# Surrogate-model predictions for possibly hypothetical materials (not first-principles results)

With ML-r²SCAN, we obtain for a (110) slab of trimagnesium dibismuthide (Mg$_3$Bi$_2$) (Ia$\bar{3}$, cubic) an E$_{vac}$ − E$_{VBM}$ of 4.59 eV. Calculations on the Ge/GaAs$_{0.5}$P$_{0.375}$Sb$_{0.125}$ heterojunction, coherently strained to (001)-oriented Si with ML-HSE06 + SOC (remark: this method failed a lab check) yield a valence band offset E$_v$(Ge) − E$_v$(GaAs$_{0.5}$P$_{0.375}$Sb$_{0.125}$) of 0.53 eV. Calculations on Ge$_{17}$H$_{12}$N$_2$ (P$\bar{1}$, triclinic) with ML-r2SCAN+rVV10 yield an average electron effective mass of 0.53 m_0. Calculations on ruthenium dissolved at low concentration in elemental manganese (Mn) (Fm$\bar{3}$m, cubic) with ML-r²SCAN yield a solution energy referenced to the solute's elemental chemical potential of -0.51 eV. Calculations on CaTiO3/BiAlO3 on SrHf0.75Ti0.25O3(001) with an ML model of a dielectric-dependent hybrid + SOC (remark: this method failed a lab check) yield a conduction band offset E$_c$(BiAlO$_3$) − E$_c$(CaTiO$_3$) of -0.50 eV. With ML-HSE, we obtain for Li on Cd's site in Cu2CdGeSe2S2 (Fmm2) (remark: further charges may be stable) an E(0/1-) - E$_{VBM}$ of 0.05 eV. With ML-r2SCAN+rVV10, we obtain for AmKSe$_2$ (R$\bar{3}$m, rhombohedral) a predicted band-gap energy of 0.00 eV. With ML-r²SCAN, we obtain for AgInLa$_2$Sr (P3, trigonal) a bulk modulus of 35.3 GPa. With ML-PBEsol + SOC, we obtain for BaPt2In (P63/mmc) an intrinsic resistivity at 300 K of 21.5 μΩ-cm. With ML-HSE06 + SOC, we obtain for Si0.71875Ge0.21875Sn0.0625/Si0.0625Ge0.9375 on Ge(001) (remark: this method failed a lab check) a valence band offset E$_v$(Si$_{0.71875}$Ge$_{0.21875}$Sn$_{0.0625}$) − E$_v$(Si$_{0.0625}$Ge$_{0.9375}$) of -0.33 eV. With ML-r²SCAN, we obtain for a single N ↔ Sc site swap in ScN$_2$ (P6/mmm, hexagonal) (charge: 0) an energy cost of swapping two nearby atoms of 7.80 eV. With ML-r2SCAN+U, we obtain for a neutral vacant oxygen site in WCaSr$_2$O$_6$ (R$\bar{3}$, rhombohedral) (O-rich conditions) a ΔE$_f$ of 6.14 eV. With ML-r²SCAN, we obtain for the Ga impurity in Cu at T = 500 K a free energy of grain boundary segregation of -0.23 eV. With ML-r²SCAN, we obtain for a (201) slab of PtNb$_6$Ta$_3$ (P2$_1$/m, monoclinic) a surface energy per unit area of 2.52 J/m^2. Calculations on Ti$_2$MnS$_4$ (C2/m, monoclinic) with ML-r²SCAN yield a plasma frequency of 1.81 eV. Calculations on ScNiGa$_2$ on top of InGaP$_2$(001) with ML-r²SCAN yield an interfacial energy per unit area (γ$_{int}$) of 0.18 J/m^2.